Within ML-r²SCAN, monoclinic La3ScGa2Ag3Au4 in No. 8 is found to have an energy of cohesion of 3.99 eV per atom.

Within ML-r2SCAN+rVV10, orthorhombic HfS2Cl12 in No. 43 is found to have an energy of cohesion of 2.98 eV per atom.

monoclinic YBi3O6 in No. 15 was studied in ML-r2SCAN+rVV10, where its energy of cohesion equals 4.88 eV per atom.

Within ML-r²SCAN, orthorhombic BaLaSn2Pt4 in No. 63 is found to have an energy of cohesion of 5.30 eV per atom.